Formula  Symmetry  System  Method  Result
HfCr4Se3S5  #4  -  ML-r²SCAN+rVV10  mean lattice thermal conductivity with one isotope of each element at 300 K by the Boltzmann equation in r2SCAN 6.0 W/(m K)
Zr2Sc26SeN32  #14  300 K  ML-DFT (r2SCAN)  isotopically pure lattice thermal conductivity 9.0 W/(m K)
RbSbO3  R3c  -  ML-DFT (r2SCAN)  mean lattice thermal conductivity with one isotope of each element at 300 K by the Boltzmann equation in r2SCAN 4.3 W/(m K)
Bi2TeSe2  #71  -  ML-r²SCAN+rVV10  mean lattice thermal conductivity with one isotope of each element at 300 K by the Boltzmann equation in r2SCAN 1.42 W/(m K)
potassium magnesium bromide K2MgBr4  #65  300 K  ML-r²SCAN+rVV10  isotopically pure lattice thermal conductivity 1.01 W/(m K)
NiC4N6  #136  temperature: 300  ML-DFT (r2SCAN)  mean lattice thermal conductivity with one isotope of each element at 300 K by the Boltzmann equation in r2SCAN 3.5 W/(m K)
calcium copper scandium oxide CaCu2Sc2O6  #12  300 K  ML-r²SCAN+U  isotopically pure lattice thermal conductivity 7.0 W/(m K)
Dy4Te2Se2SO  #1  -  ML-DFT (r2SCAN)  mean lattice thermal conductivity with one isotope of each element at 300 K by the Boltzmann equation in r2SCAN 1.78 W/(m K)
HgSiO3  #148  -  ML-r²SCAN+rVV10  mean lattice thermal conductivity with one isotope of each element at 300 K by the Boltzmann equation in r2SCAN 7.1 W/(m K)
europium vanadium oxide EuVO4  #14  300 K  ML-DFT (r2SCAN)  isotopically pure lattice thermal conductivity 2.42 W/(m K)
La4Y4Se9S3  #62  temperature: 300  ML-r²SCAN+rVV10  mean lattice thermal conductivity with one isotope of each element at 300 K by the Boltzmann equation in r2SCAN 1.30 W/(m K)
sodium strontium vanadium oxide Na2SrV4O12  #125  300 K  ML-DFT (r2SCAN)  isotopically pure lattice thermal conductivity 1.67 W/(m K)